Estimates, from a fitted model

For each compound: ML-estimated Poisson's ratio; ML-estimated bulk modulus [GPa]
Na7YGe2Se9 | 0.30, 28.5
CeGaNi4 | 0.33, 139
Eu4Fe3La3O15 | 0.30, 139
Sm2Pd2O7 (Fd-3m, cubic) | 0.30, 194
Mn2BS | 0.23, 137
BeO0.96S0.04 | 0.22, 198
Cs2Rb2TiF8 | 0.32, 25.7
Ca(MnSn)6 | 0.20, 61
V2MnPbO7 | 0.28, 66
PrBiS3 | 0.28, 61
Mn3Se4 | 0.29, 38.3